Crystal, Space group, System, Theory, Solution enthalpy referenced to the pure solute element [eV]
W, Pm-3n, dilute Te solute, ML-r2SCAN meta-GGA, 3.04
Ru, P63/mmc, isolated Rh solute atom, ML-r2SCAN meta-GGA, 0.04